Q: What does an ML model of a dielectric-dependent hybrid + spin-orbit coupling give for PbSnO3/LaScO3 on Ca0.5Pb0.5HfO3(001) (remark: this method failed a lab check)?
A: The conduction-band offset (LaScO3 minus PbSnO3) is 2.60 eV.